Estimated by a model fitted to DFT

1. GaN (P63mc), Cr migration by the interstitial mechanism, wurtzite, charge 0: ML-HSE06 migration barrier 1.72 eV
2. tetragonal ZrO2, interstitial iron diffusion, neutral charge state: ML-predicted HSE06 migration barrier 1.59 eV
3. TiO2 (I41/amd), Fe migration by the interstitial mechanism, anatase, charge +2: ML-estimated r²SCAN migration barrier 0.82 eV
4. rock-salt MgO, interstitial tin diffusion, neutral charge state: ML-r²SCAN migration barrier 0.62 eV
5. 4H-SiC, vacancy-assisted diffusion of substitutional chromium on silicon sites, 2- charge state: ML-r²SCAN migration barrier 3.45 eV
6. TiC (Fm-3m), Ge migration by the vacancy mechanism, rock-salt, on Ti's site, paired with a vacancy of Ti: surrogate r²SCAN migration barrier 4.38 eV
7. zinc-blende ZnSe, interstitial germanium diffusion, 1+ charge state: estimated HSE06 migration barrier 0.76 eV
8. diamond-cubic C, interstitial vanadium diffusion, 3+ charge state: ML-estimated HSE06 migration barrier 2.28 eV
9. wurtzite ZnO, vacancy-assisted diffusion of substitutional iron on zinc sites, 3- charge state: ML-predicted r²SCAN migration barrier 0.99 eV
10. wurtzite BeO, interstitial hafnium diffusion, 4+ charge state: ML-r²SCAN migration barrier 2.8 eV
11. tetragonal SrTiO3, interstitial selenium diffusion, 2+ charge state: estimated HSE06 migration barrier 1.13 eV
12. zinc-blende ZnTe, interstitial carbon diffusion, 2+ charge state: ML-HSE06 migration barrier 0.89 eV
13. Al2O3 (R-3c), Co migration by the interstitial mechanism, corundum, charge 0: ML-predicted HSE06 migration barrier 1.73 eV
14. polar orthorhombic HfO2, interstitial phosphorus diffusion, 1+ charge state: estimated r²SCAN migration barrier 1.12 eV
15. BAs (F-43m), Be migration by the vacancy mechanism, zinc-blende, on B's site, paired with a vacancy of B, charge -4: ML-r²SCAN migration barrier 3.3 eV
16. zinc-blende CdTe, interstitial carbon diffusion, 2+ charge state: ML-estimated HSE06 migration barrier 0.92 eV
17. zinc-blende ZnS, interstitial tin diffusion, neutral charge state: ML-HSE06 migration barrier 0.85 eV
18. α-quartz SiO2, interstitial fluorine diffusion, 1+ charge state: surrogate HSE06 migration barrier 1.68 eV
19. TaC (Fm-3m), Li migration by the vacancy mechanism, rock-salt, on C's site, paired with a vacancy of C: surrogate r²SCAN migration barrier 3.77 eV
20. diamond-cubic Ge, vacancy-assisted diffusion of substitutional titanium on germanium sites, 1+ charge state: ML-estimated r²SCAN migration barrier 1.24 eV
21. tetragonal SnO, interstitial scandium diffusion, 3+ charge state: ML-r²SCAN migration barrier 0.91 eV
22. zinc-blende GaSb, interstitial nickel diffusion, 1+ charge state: surrogate r²SCAN migration barrier 0.25 eV
23. zinc-blende GaP, interstitial calcium diffusion, 2+ charge state: surrogate HSE06 migration barrier 1.47 eV
24. wurtzite AlN, interstitial titanium diffusion, 3+ charge state: surrogate HSE06 migration barrier 1.97 eV
25. β-Ga2O3, interstitial cadmium diffusion, 2+ charge state: ML-predicted HSE06 migration barrier 0.64 eV
26. hcp Co, vacancy-assisted diffusion of substitutional nitrogen on cobalt sites: surrogate r²SCAN migration barrier 0.9 eV
27. bixbyite Y2O3, interstitial chlorine diffusion, 1+ charge state: estimated r²SCAN migration barrier 1.61 eV
28. rock-salt ZrN, vacancy-assisted diffusion of substitutional phosphorus on nitrogen sites: ML-estimated r²SCAN migration barrier 4.07 eV
29. zinc-blende GaAs, interstitial sulfur diffusion, 2- charge state: ML-estimated r²SCAN migration barrier 1.08 eV
30. fluorite-type CoSi2, vacancy-assisted diffusion of substitutional iodine on cobalt sites: surrogate r²SCAN migration barrier 2.9 eV
31. bixbyite Sc2O3, vacancy-assisted diffusion of substitutional sodium on scandium sites, 5- charge state: ML-HSE06 migration barrier 2.32 eV
32. Si (Fd-3m), Zr migration by the interstitial mechanism, diamond-cubic, charge +1: ML-estimated r²SCAN migration barrier 2.37 eV